Estimated by a model fitted to DFT

Crystal, Functional, Remark, Ideal work of separation (W_sep) [J/m²]
Fm-3m PtSn2(110) on F-43m InSb(100), ML-predicted r²SCAN+rVV10, this method failed a lab check: work of separation, 0.8